Q: What does ML-r2SCAN give for hexagonal Ge14RuPt11Rh4 (space group No. 183)?
A: The unscreened intraband plasma energy is 3.39 eV.

Task: estimate the ML-r2SCAN result for hexagonal ScNb2B6 (space group No. 191).
Answer: elastic modulus c11 616 GPa

Q: What does ML-r²SCAN with HSE06 band edges give for an aluminum-site vacancy (V_{Al}) in monoclinic Pr2Lu2Al2O9 (space group No. 14) (remark: further charges may be stable; 4f levels left out)?
A: The transition level ε(+/0) measured down from the CBM is 4.56 eV.

Q: What does ML-r2SCAN give for TiCu2As2 (space group P-3m1)?
A: The E_coh per atom is 4.04 eV atom⁻¹.